Rough figures, taken from calculations and perturbed at random

baddeleyite-type HfO2, F substituting for O paired with Nb replacing a Hf atom by approximate HSE06 (remark: some electrons of F_O–Nb_Hf(-3) may be the host's own) => ε(0/-3) − E_V 5.81 eV
monoclinic ZrO2, Sr on the Zr site beside a F atom occupying an O site by approximate HSE06 => binding energy (positive if they attract) (Fermi level at the conduction band's bottom) 0.73 eV
theta-Al2O3, F atom occupying an O site next to a V_Al vacancy by approximate HSE06 (remark: v_Al(-3) may not be converged) => binding energy (positive if they attract) (Fermi level at mid-gap) 3.01 eV
4H-SiC in P63mc, complex of Ti substituting for Si and an extra, interstitial F atom by approximate HSE06 => binding energy (positive if they attract) (Ti_Si(0) + F_i(+1) → Ti_Si–F_i(+1)) 1.04 eV